Surrogate-model predictions for materials that may not exist (not calculations):

With ML-r2SCAN, we obtain for a-Si₀.₅₉Zr₀.₄₁O₁.₄₇₉N₀.₃₄₇ (remark: a learned potential made the glass) an εs of 10.8.
With ML-r2SCAN, we obtain for amorphous 51.5Ta₂O₅·27.3BaO·21.2SiO₂ (remark: a learned potential made the glass) an εs of 15.1.
Calculations on amorphous Co54Zr46 oxynitride with 59% N with ML-r2SCAN (remark: a learned potential made the glass) yield an εs of 24.0.
Calculations on amorphous 32.5Bi₂O₃·49SiO₂·9.3BaO·9.3GeO₂ with ML-r2SCAN (remark: a learned potential made the glass) yield an εs of 15.0.
With ML-r2SCAN, we obtain for a-Ge₃₀As₃₉Sb₃₁ (remark: a learned potential made the glass) an εs of 27.9.
With ML-r2SCAN, we obtain for amorphous 48Ta₂O₅·34Bi₂O₃·11La₂O₃·7Nb₂O₅ (remark: a learned potential made the glass) an εs of 23.9.
Calculations on amorphous Ga37Nb29Ti18Ge16 oxide with ML-r2SCAN (remark: a learned potential made the glass) yield an εs of 14.8.
With ML-r2SCAN, we obtain for amorphous Se56Sn30Ga14 oxide (remark: a learned potential made the glass) an εs of 9.8.
Calculations on amorphous Si78Zr22 oxynitride with 25% N with ML-r2SCAN (remark: a learned potential made the glass) yield an εs of 7.6.
With ML-r2SCAN, we obtain for amorphous 51.5Ta₂O₅·27.3TiO₂·21.2GeO₂ (remark: a learned potential made the glass) an εs of 17.7.
With ML-r2SCAN, we obtain for amorphous 65.8SiO₂·22.1In₂O₃·12.1Bi₂O₃ (remark: a learned potential made the glass) an εs of 10.4.
With ML-r2SCAN, we obtain for a-W₄₈Si₅₂ (2.564 g/cc) (remark: a learned potential made the glass) an εs of 18.1.
Calculations on amorphous 82HfO₂·10SiO₂·8ZrO₂ with ML-r2SCAN (remark: a learned potential made the glass) yield an εs of 17.7.
Calculations on amorphous 77.3HfO₂·22.7Nb₂O₅ with ML-r2SCAN (remark: a learned potential made the glass) yield an εs of 20.3.
With ML-r2SCAN, we obtain for amorphous 75.8SiO₂·24.2Lu₂O₃ (remark: a learned potential made the glass) an εs of 7.6.
Calculations on a-Sn₁₅Ge₄₅Se₃₃S₇ with ML-r2SCAN (remark: a learned potential made the glass) yield an εs of 28.7.
With ML-r2SCAN, we obtain for amorphous 41In₂O₃·50.7SnO₂·8.2Al₂O₃ (remark: a learned potential made the glass) an εs of 15.0.
Calculations on amorphous 65.8TiO₂·18.8Nb₂O₅·15.4B₂O₃ with ML-r2SCAN (remark: a learned potential made the glass) yield an εs of 20.6.
With ML-r2SCAN, we obtain for amorphous 49.3La₂O₃·26.9SiO₂·23.9HfO₂ (remark: a learned potential made the glass) an εs of 20.8.
With ML-r2SCAN, we obtain for amorphous Zr53Bi42Nb5 oxide (remark: a learned potential made the glass) an εs of 25.6.
With ML-r2SCAN, we obtain for Zr₉₃B₇ amorphous alloy (2.344 g/cc) (remark: a learned potential made the glass) an εs of 17.0.
With ML-r2SCAN, we obtain for amorphous 59HfO₂·22ZrO₂·19SiO₂ (remark: a learned potential made the glass) an εs of 16.3.
With ML-r2SCAN, we obtain for a-Si₁₃As₃₄Se₅₃ (remark: a learned potential made the glass) an εs of 8.7.
With ML-r2SCAN, we obtain for amorphous Zn80Ga13Sn7 oxide (remark: a learned potential made the glass) an εs of 12.7.